Machine-learning estimates, not calculations

Calculations on the +1 state of interstitial Ru atoms in BN (zinc-blende) with ML-predicted r2SCAN yield a long-range migration barrier of 2.04 eV.
Calculations on a nearest-neighbor pair of gallium in place of one nitrogen atom and silver substituting for silicon in β-Si3N4 with ML-HSE06 yield an energy gain upon Ag_Si(+1) + Ga_N(+2) → Ag_Si–Ga_N(+3) of 5.4 eV.
Calculations on one Cl atom in an interstitial position adjacent to Zr on the O sublattice in monoclinic ZrO2 (P21/c) with surrogate HSE06 (remark: shallow levels aren't counted) yield a position of the +2/+1 level above the VBM of 3.3 eV.
Calculations on a Mn_i interstitial beside chlorine replacing a tellurium atom in sphalerite ZnTe with surrogate HSE06 yield an energy released by the reaction Cl_Te(-1) + Mn_i(+1) → Cl_Te–Mn_i(0) of 1.17 eV.
With ML-HSE06, we obtain for an extra, interstitial H atom beside Cl on the P site in zinc-blende GaP a E_B (neutral) of 1.88 eV.
With surrogate HSE06, we obtain for the nearest-neighbour pair of a single Nb atom replacing Cu and substitutional F on the O site in Cu2O (Pn-3m) a binding energy for F_O(-1) + Nb_Cu(+1) → F_O–Nb_Cu(0) of 0.97 eV.
Calculations on a nearest-neighbor pair of substitutional Se on the As sublattice and Hf at an Al site in B3 AlAs with surrogate HSE06 (remark: shallow levels aren't counted) yield a position of the +1/0 level above the VBM of 1.84 eV.
With estimated HSE06, we obtain for a vacancy of Si next to interstitial Ni in diamond cubic Si (Fd-3m) a defect-pair binding energy for v_Si(0) + Ni_i(0) → v_Si–Ni_i(0) of 1.33 eV.
Calculations on N occupying one O site and Ta on the Ti sublattice side by side in anatase TiO2 (I41/amd) with ML-HSE06 yield a binding energy of the pair in charge state 0 of 0.05 eV.
Calculations on a nearest-neighbor pair of a S_O substitution and a N atom occupying an O site in sinoite (Si2N2O) with ML-predicted HSE06 yield a stabilization energy of the pair in N_O(-1) + S_O(0) → N_O–S_O(-1) of 0.03 eV.
With estimated HSE06, we obtain for Mg occupying one Hf site directly beside Ba at a site normally held by Si in hafnon, HfSiO4 a binding energy when E_F lies at the valence band's top of 1.86 eV.
Calculations on a complex of magnesium at a zinc site and a Ta_Zn substitution in zinc-blende ZnS with ML-estimated HSE06 (remark: shallow levels aren't counted) yield a ε(+1/0) − E_V of 2.88 eV.
Calculations on Au interstitial carrying total charge -1 in InP (zinc-blende) with surrogate r2SCAN yield a migration barrier of 0.71 eV.
With estimated HSE06, we obtain for one Ge atom in place of a host Sn atom paired with one O atom in an interstitial position at nearest-neighbour distance in rutile SnO2 a binding energy for E_F pinned at the conduction band's bottom of -0.04 eV.
Calculations on vacancy-mediated barium diffusion in SiC (P63mc) (4H, on Si's site, paired with a vacancy of Si, charge -4) with surrogate r2SCAN yield a rate-limiting migration barrier of 3.98 eV.
With ML-HSE06, we obtain for Fe substituting for Zn paired with N replacing an O atom in B4 ZnO a Fermi-level-dependent binding energy at the conduction band's bottom of 0.39 eV.
Calculations on the first-neighbour pair formed by Hf at a site normally held by Ga and F occupying one As site in CuAu-type InGaAs2 (an ordered alloy) with surrogate HSE06 yield a binding energy (Fermi level at the valence band's top) of -0.21 eV.
With ML-estimated HSE06, we obtain for the Mg_Hf-Se_O pair in HfO2 (Pca21) a binding energy (positive if they attract) (Fermi level at the host's own trapped hole's level) of 2.5 eV.
With estimated HSE06, we obtain for Sn(i) carrying total charge +4 in CdTe (F-43m) (zinc-blende) a migration barrier of 1.27 eV.
Calculations on a nearest-neighbor pair of Lu substituting for Si and C replacing an O atom in α-quartz SiO2 with surrogate HSE06 (remark: shallow levels aren't counted) yield a thermodynamic charge transition level (+3/+1) from the valence band of 1.57 eV.
Calculations on the Fe_Hf-V_Zr pair in HfZrO4 (Pc) (an ordered alloy) with ML-HSE06 yield a complex binding energy, Fe_Hf(0) + v_Zr(0) → Fe_Hf–v_Zr(0) of 0.54 eV.
With ML-estimated HSE06, we obtain for La on Al's site next to interstitial Li in α-Al2O3 a charge-neutral pair binding energy of 0.47 eV.
With estimated HSE06, we obtain for a nearest-neighbor pair of a vacancy on the La site and a S_O substitution in A-type La2O3 a binding energy (positive if they attract) (between neutral defects) of 4.33 eV.
Calculations on Fe on In's site next to Te on O's site in InGaZnO4 (P2/m) (an ordered alloy) with surrogate HSE06 yield a Fermi-level-dependent binding energy at the conduction band's bottom of 0.59 eV.